ML estimates (not calculations):

We ran ML-r2SCAN with HSE06 band edges on V2H on GaP(001) (remark: this method failed a lab check) and found that its electron Schottky barrier is 1.2 eV.

When a Ru2P contact to ZnO(000-1) is calculated with ML-r2SCAN with HSE06 band edges (remark: this method failed a lab check), the electron Schottky barrier is 0.1 eV.